# Predictions of a model fitted to DFT for possibly hypothetical materials

With ML-r2SCAN+rVV10, we obtain for MgClF in Cc (at 300 K) a tunnelling percent of conductivity of 5.3. With ML-r2SCAN meta-GGA, we obtain for Al2B3P5 in P21/m a refractive index of 3.10. With ML-r2SCAN meta-GGA, we obtain for Cs2NaBi3Se6O24 in P1 an isochoric specific heat at 298 K of 0.379 J/(g K). Calculations on Sr3Ni in Cmcm with ML-r2SCAN+rVV10 yield a permittivity at 633 nm (ε2) of 11.4. Calculations on NaGaCr4S8 in F-43m with ML-r2SCAN meta-GGA yield a vibrational free energy (200 K) of 32.2 meV/atom. With ML-r2SCAN with HSE06's shift, we obtain for a-TiAlLaOx (Ti:Al:La = 56:37:7) (remark: a learned potential made the glass; this method failed a lab check) a refractive index at 633 nm of 2.133. Calculations on aluminium antimonide in P63mc with ML-r2SCAN+rVV10 and r2SCAN yield a largest shear thickness coupling k2 of 0.1 %. With ML-r2SCAN+rVV10 shifted to the HSE06 gap, we obtain for Sr3ZnTe4 in P-43m a Abbe number of 9.3. Calculations on KLiZnSe2 in I-4m2 with ML-r2SCAN+rVV10 yield an electron density of states mass of 0.228 m_e. Calculations on Pd4Cu3Ga in I4/mmm with ML-r2SCAN meta-GGA yield a predicted band gap with spin-orbit coupling of 0.00 eV. Calculations on Ti3Ni2Au3 in P-62m with ML-r2SCAN meta-GGA yield a states at the Fermi level of 0.689 per eV per atom. Calculations on NaCa2Ga6Au3 in P4/mmm with ML-r2SCAN+rVV10 yield a states at Fermi level of 0.352 per eV per atom.